Neural-network predictions for possibly hypothetical materials (not calculations):

Calculations on the (100) surface of YScSe3 in Cmcm with ML-r²SCAN+rVV10 yield a surface energy of 0.9 J/m². With ML-r2SCAN, we obtain for the CsNi2As3(0001) surface in R-3m a surface energy of 0.2 J/m². With ML-r2SCAN, we obtain for the (113) surface of AuPt5P in P4/mmm a surface energy of 1.5 J/m². With ML-r2SCAN, we obtain for the Cd5O4Cl2(010) surface in Ibam a surface energy of 0.5 J/m². With ML-r²SCAN+rVV10, we obtain for the dilithium oxide(100) surface in Pn-3m a surface energy of 0.8 J/m². With ML-r²SCAN+rVV10, we obtain for the Pt2BiSb(11-22) surface in P-6m2 a surface energy of 1.0 J/m². Calculations on the (110) surface of Sc4Ir7Sn6 in Im-3m with ML-r2SCAN yield a surface energy of 1.5 J/m². With ML-r2SCAN, we obtain for the Sc5Bi4Se(110) surface in C2/m a surface energy of 0.8 J/m². With ML-r2SCAN, we obtain for the Lu2GaF9(130) surface in C2 a surface energy of 0.8 J/m². Calculations on the MgZnGa(110) surface in F-43m with ML-r²SCAN+rVV10 yield a surface energy of 1.0 J/m². Calculations on the Ti14Ta5O4C17(0001) surface in P3m1 with ML-r2SCAN yield a surface energy of 0.1 J/m². Calculations on the (100) surface of ZrB3 in C2/m with ML-r2SCAN yield a surface energy of 2.5 J/m². With ML-LDA, we obtain for the SiBW4(0001) surface in R3m a surface energy of 3.0 J/m². Calculations on the TlInN2(0001) surface in R-3m with ML-r²SCAN+rVV10 yield a surface energy of 1.3 J/m². Calculations on the Ca6Mg2In7GaAg5(102) surface in I-42m with ML-r2SCAN yield a surface energy of 0.8 J/m². With ML-r²SCAN+rVV10, we obtain for the Sr3Ga4(010) surface in Pmc2_1 a surface energy of 0.7 J/m². Calculations on the Cs3NiCl7(100) surface in P4/mbm with ML-r²SCAN+U+rVV10 yield a surface energy of 0.2 J/m². With ML-r2SCAN, we obtain for the (11-1) surface of Mg16CuP7O32 in P1 a surface energy of 0.8 J/m². With ML-r2SCAN, we obtain for the YPdZn2(130) surface in Cmcm a surface energy of 1.2 J/m². Calculations on the (001) surface of Ga3Ge2Zn2 in I4mm with ML-r2SCAN yield a surface energy of 0.6 J/m². Calculations on the calcium magnesium dioxide(201) surface in Pnma with ML-r2SCAN yield a surface energy of 1.3 J/m². With ML-r2SCAN, we obtain for the Ba2Ga2Se5(101) surface in Pbca a surface energy of 0.4 J/m². Calculations on the Zr3Zn5(104) surface in P4/mmm with ML-r²SCAN+rVV10 yield a surface energy of 1.8 J/m². With ML-r²SCAN+rVV10, we obtain for the CaTaS2(100) surface in I4_1/amd a surface energy of 0.5 J/m². Calculations on the Hf5MnS3(10-11) surface in P6_3/mcm with ML-r2SCAN yield a surface energy of 1.5 J/m². With ML-r2SCAN, we obtain for the PtGeS3(102) surface in Pnma a surface energy of 0.2 J/m². With ML-r2SCAN, we obtain for the K6AlO3(1-10) surface in P-1 a surface energy of 0.1 J/m². With ML-r2SCAN, we obtain for the Ba3Pt4In4(011) surface in Immm a surface energy of 0.7 J/m². Calculations on the C30H39N3O7(10-1) surface in P1 with ML-r2SCAN yield a surface energy of 0.1 J/m². Calculations on the GdNi2Al3(20-21) surface in P6/mmm with ML-r2SCAN yield a surface energy of 1.7 J/m². Calculations on the (100) surface of ZrTi7O16 in P1 with ML-r2SCAN yield a surface energy of 1.1 J/m². With ML-r²SCAN+rVV10, we obtain for the Ga7GeAs3S4(11-20) surface in R3m a surface energy of 0.8 J/m².